Estimated by a model fitted to DFT

Formula  Symmetry  System  Functional  Migration barrier [eV]
SiC  P63mc  V(Si)-mediated Mg(Si) diffusion, 4H, charge state -2  ML-HSE06  3.77